# Neural-network predictions for known or invented materials

Ta₂CrF₁₂ in P1̄, No. 2 by ML-r2SCAN+rVV10 and HSE06 -> low-frequency dielectric constant 5.14
O₁₀H₇NAs in P1̄, No. 2 by ML-r2SCAN+rVV10 -> me* 17.3 m_e
PdCu2Ga8 in C2/m by ML-PBEsol + SOC -> electrical resistivity at 300 K 19.9 micro-ohm cm
PtAuSr₃O₆ in R3̄c, No. 167 by ML-DFT-r2SCAN (remark: without LO-TO splitting) -> highest phonon wavenumber at q = 0 (without LO–TO splitting) 600 cm⁻¹